Estimated by a model fitted to DFT

At the ML-estimated r2SCAN+rVV10 level, the zinc-blende ZnTe(110)/half-Heusler YNiSb(100) interface shows a W_sep of 0.9 J/m².

According to ML-estimated r2SCAN+rVV10, the hexagonal AgCoO₂(0001)/cubic K₂SiF₆(111) interface has a W_sep of 0.3 J/m².

At the ML-estimated r2SCAN+rVV10 level, the orthorhombic Ge₂ON₂(110)/perovskite YScO₃(110) interface shows a W_sep of 2.2 J/m².

At the ML-estimated r2SCAN+rVV10 level, Fm-3m Al(110) on Pnma ZrGe(110) shows a W_sep of 2.1 J/m².

According to ML-estimated r2SCAN+rVV10, the orthorhombic YGe(010)/rhombohedral Sr₂NI(0001) interface (remark: this method failed a lab check: work of separation) has a W_sep of 0.4 J/m².

According to ML-estimated r2SCAN+rVV10, Pnma NiSi(001) on I4/mmm NbGa3(001) has a W_sep of 2.9 J/m².

At the ML-estimated r2SCAN+rVV10 level, the monoclinic Nb₂Se₃(101̄)/cubic RuSi(100) interface (remark: this method failed a lab check: work of separation) shows a W_sep of 1.3 J/m².

At the ML-estimated r2SCAN+rVV10 level, the rhombohedral BaSiF₆(112̄0)/orthorhombic Ge₂ON₂(100) interface shows a W_sep of 0.8 J/m².

According to ML-estimated r2SCAN+rVV10, Fm-3m Au(110) on Pm-3m NbIr3(110) has a W_sep of 3.4 J/m².

According to ML-estimated r2SCAN+rVV10, the orthorhombic FeB(001)/rock-salt InTe(100) interface has a W_sep of 1.4 J/m².

At the ML-estimated r2SCAN+rVV10 level, Fm-3m Pt(110) on Pm-3m HoHg(110) shows a W_sep of 4.5 J/m².

At the ML-estimated r2SCAN+rVV10 level, the tetragonal TiSb₂(110)/fcc Rh(111) interface shows a W_sep of 3.5 J/m².

According to ML-estimated r2SCAN+rVV10, the cubic LaTe(100)/tetragonal NbP(001) interface has a W_sep of 2.3 J/m².

At the ML-estimated r2SCAN+rVV10 level, the orthorhombic TiSi(001)/cubic TiRu(111) interface shows a W_sep of 3.8 J/m².

At the ML-estimated r2SCAN+rVV10 level, the cubic TmAu(100)/rhombohedral NaHF₂(011̄2) interface (remark: this method failed a lab check: work of separation) shows a W_sep of 0.7 J/m².

At the ML-estimated r2SCAN+rVV10 level, the cubic GaAs(100)/cubic AlAs(100) interface shows a W_sep of 2.4 J/m².

At the ML-estimated r2SCAN+rVV10 level, Rh(001) on OsO2(110) (rutile structure) (remark: this method has passed no lab check, and failed one on pairs that react) shows a W_sep of 2.6 J/m².

At the ML-estimated r2SCAN+rVV10 level, C2/m AlNbO4(110) on Fm-3m SrSe(100) shows a W_sep of 0.7 J/m².

According to ML-estimated r2SCAN+rVV10, the tetragonal TiAlN₂(001) [rock salt (100)]/cubic LuRh₂(110) interface has a W_sep of 3.1 J/m².

At the ML-estimated r2SCAN+rVV10 level, the tetragonal AuI(001)/cubic BaSnO₃(100) interface shows a W_sep of 0.5 J/m².

According to ML-estimated r2SCAN+rVV10, an Ag(001) coating on Sr-ended SrZrO₃(010) (remark: this method failed a lab check: a work of adhesion's change between two substrates) has a W_sep of 0.8 J/m².

At the ML-estimated r2SCAN+rVV10 level, the cubic SrS(100)/cubic SiC₂N₄(100) interface shows a W_sep of 0.7 J/m².

According to ML-estimated r2SCAN+rVV10, F-43m AlAs(110) on R-3m CdCN2(11-20) has a W_sep of 1.4 J/m².

According to ML-estimated r2SCAN+rVV10, the cubic VN(100)/hexagonal La(0001) interface has a W_sep of 2 J/m².

According to ML-estimated r2SCAN+rVV10, I4/mcm W2B(101) on P42/mnm GeO2(100) (remark: this method failed a lab check: work of separation) has a W_sep of 2.5 J/m².

At the ML-estimated r2SCAN+rVV10 level, the tetragonal Ba₂ZnN₂(001)/cubic SnF₃(100) interface shows a W_sep of 1.5 J/m².

According to ML-estimated r2SCAN+rVV10, a Ti(0001) coating on β-gallia-type Al₂O₃(100) (remark: this method failed a lab check: a work of adhesion's change between two substrates) has a W_sep of 1.3 J/m².

At the ML-estimated r2SCAN+rVV10 level, P6/mmm HfB2(0001) on P63mc GaN(0001)B (remark: this method failed a lab check: work of separation) shows a W_sep of 4.7 J/m².

According to ML-estimated r2SCAN+rVV10, P63/mmc Ti2GaC(0001) on P63mc CdS(0001)A (remark: this method failed a lab check: work of separation) has a W_sep of 3.8 J/m².

At the ML-estimated r2SCAN+rVV10 level, the bcc V(110)/Heusler Co₂FeSi(110) interface shows a W_sep of 5.4 J/m².

According to ML-estimated r2SCAN+rVV10, the rhombohedral PdCoO₂(0001)/CsCl-type NdZn(100) interface has a W_sep of 5 J/m².

At the ML-estimated r2SCAN+rVV10 level, the cubic NbC(100)/hexagonal MoS₂(0001) interface (remark: this method failed a lab check: work of separation) shows a W_sep of 0.7 J/m².